{"formula": "K2Y2B2TeO10", "sg": "No. 14", "case": "neutral oxygen monovacancy, O-rich growth conditions", "xc": "ML-r²SCAN", "ΔEf [eV]": 2.7}
{"formula": "MgSiTeO6", "sg": "P-31c", "xc": "ML-HSE", "predicted band gap [eV]": 5.3}
{"formula": "calcium on a-Al2O3, with 4.5 interfacial O atoms per nm²", "xc": "ML-r²SCAN", "remark": "a learned potential made the glass; this method failed a lab check", "effective metal work function [eV]": 3.2}
{"formula": "Cs7RbHf2Te8", "sg": "No. 7", "case": "temperature: 300", "xc": "ML-r2SCAN+rVV10", "average lattice thermal conductivity κL at 300 K without isotope scattering (Boltzmann transport equation, r2SCAN) [W m-1 K-1]": 0.24}
{"formula": "GaHf3Zr3TaO16", "sg": "No. 1", "xc": "ML-r²SCAN", "predicted band gap [eV]": 4.2}
{"formula": "Pt5SSe3", "sg": "Pc", "xc": "ML-r²SCAN", "rigidity modulus [GPa]": 54}
{"formula": "La2Ti15Ag2", "sg": "No. 166", "xc": "ML-GGA-PBEsol", "ρ(300 K) [uOhm cm]": 192}
{"formula": "WN2", "sg": "No. 227", "xc": "ML-r²SCAN", "high-frequency dielectric constant ε∞ (r2SCAN)": 9}
{"formula": "VPt9Zn2", "sg": "P4/mmm", "xc": "ML-r²SCAN", "E_f [eV atom⁻¹]": -0.5}
{"formula": "CuAlGe2N4", "sg": "Pc", "case": "As on Ge's site", "xc": "ML-HSE", "remark": "further charges may be stable", "acceptor ionization energy (0/-) [eV]": 2.2}
{"formula": "Hg9Lu3O2", "sg": "No. 123", "xc": "ML-r2SCAN+rVV10", "E_f [eV atom⁻¹]": -1.0}
{"formula": "Zr3Cu2 (001)", "sg": "No. 139", "xc": "ML-RPBE", "RPBE-calculated carbon adsorption energy ΔE_C* [eV]": 0.6}
{"formula": "crystalline Ca3TcC4 on a-HfO2, with 7 interfacial O atoms per nm²", "xc": "ML-r²SCAN", "remark": "a learned potential made the glass", "unrelaxed W_sep [J m⁻²]": 3.0}
{"formula": "Re(0001) on NaF(110) (rock salt structure)", "xc": "ML-r2SCAN+rVV10 with HSE06 band edges", "n-type barrier height [eV]": 3.3}
{"formula": "monoclinic yttrium orthosilicate (20-1)/cubic zinc selenide (110)", "xc": "ML-r2SCAN+rVV10", "remark": "this method failed a lab check", "W_sep [J m⁻²]": 0.8}
{"formula": "HgZnS2 (100)", "sg": "No. 33", "case": "from the bulk band edges", "xc": "ML-HSE", "ionization potential (IP) [eV]": 6.4}